Machine-learning estimates, not calculations

hexagonal GaN (11-20) with a Pd (110) overlayer; estimated r2SCAN+rVV10 (remark: this method failed a lab check: work of separation); work of separation W_sep: 2.35 J/m^2